Machine-learning estimates, not calculations

compound & symmetry & case & functional & remark & result \\
\hline
rhombohedral AlLaO3 & R-3c & Ni_i–P_O complex & ML-HSE06 & shallow levels aren't counted & trap level E_t − E_v (+7/+5) 1 eV \\
HfO2 & Pca21 & I on O's site next to interstitial Li & estimated HSE06 & shallow levels aren't counted & trap level E_t − E_v (+6/+4) 0.3 eV \\
zircon-type ZrSiO4 & - & N_O–In_Zr complex & ML-estimated HSE06 & shallow levels aren't counted & trap level E_t − E_v (+3/+1) 1.49 eV \\
alpha-quartz GeO2 & - & P_Ge–Na_Ge complex & ML-HSE06 & shallow levels aren't counted & trap level E_t − E_v (+1/0) 1.2 eV \\
alpha-quartz SiO2 & P3221 & Mg on Si's site next to a vacancy of Si & ML-estimated HSE06 & shallow levels aren't counted & trap level E_t − E_v (+1/0) 1.05 eV \\
zinc-blende GaSb & F-43m & La on Ga's site next to a vacancy of Ga & ML-estimated HSE06 & shallow levels aren't counted & trap level E_t − E_v (-1/-2) 0.39 eV \\
zinc-blende SiC & - & V_Si–P_Si complex & ML-estimated HSE06 & shallow levels aren't counted & trap level E_t − E_v (+1/0) 0.73 eV \\
ordered Hf0.5Zr0.5O2 & Pc & Si_Hf–Lu_Zr complex, ordered alloy & surrogate HSE06 & shallow levels aren't counted & trap level E_t − E_v (+1/0) 0.7 eV \\
anatase TiO2 & - & V_Ti–Ca_Ti complex & ML-predicted HSE06 & shallow levels aren't counted & trap level E_t − E_v (-2/-6) 2.09 eV \\
molybdenite (MoS2) & P63/mmc & Y_Mo–P_S complex & surrogate HSE06 & shallow levels aren't counted & trap level E_t − E_v (0/-1) 0.25 eV \\
diamond-cubic Ge & - & Zn_Ge–Zn_Ge complex & surrogate HSE06 & shallow levels aren't counted & trap level E_t − E_v (-1/-2) 0.15 eV \\
wurtzite ZnO & - & Te_O–As_O complex & ML-HSE06 & shallow levels aren't counted & trap level E_t − E_v (+2/+1) 0.59 eV \\
MgO & Fm-3m & As on Mg's site next to interstitial Na & ML-estimated HSE06 & shallow levels aren't counted & trap level E_t − E_v (0/-1) 6.25 eV \\
hexagonal La2O3 & P-3m1 & Mn_La–C_La complex & ML-estimated HSE06 & shallow levels aren't counted & trap level E_t − E_v (-1/-3) 4.08 eV \\
β-Si3N4 & P63/m & Sn_Si–Nb_Si complex & ML-estimated HSE06 & shallow levels aren't counted & trap level E_t − E_v (0/-1) 3.6 eV \\
ZnGaInO4 & P2/m & Zn_O–Sn_Ga complex, ordered alloy & ML-predicted HSE06 & shallow levels aren't counted & trap level E_t − E_v (+5/+3) 0.69 eV \\